Machine-learning estimates, not calculations

Q: What does ML-estimated r2SCAN+rVV10 give for the Pd(111)/IrSi(011) interface (remark: this method has passed no lab check, and failed one on pairs that react)?
A: The reversible work per unit area to separate the interface into two free surfaces is 3.68 J/m².

Q: What does ML-estimated r2SCAN+rVV10 give for tetragonal TiSb₂(112) grown on palmierite-type Ba₃P₂O₈(0001) (remark: this method failed a lab check: work of separation)?
A: The work per unit area to separate the interface into two free surfaces is 0.7 J/m².

Q: What does ML-estimated r2SCAN+rVV10 give for the K(110)/LiAlO₂(100) interface (remark: this method failed a lab check: a work of adhesion's change between two substrates)?
A: The reversible work per unit area to separate the interface into two free surfaces is 0.31 J/m².

Q: What does ML-estimated r2SCAN+rVV10 give for normal spinel MgIn₂S₄(100) grown on vacancy-ordered double perovskite Cs₂ZrCl₆(100)?
A: The work per unit area to separate the interface into two free surfaces is 0.22 J/m².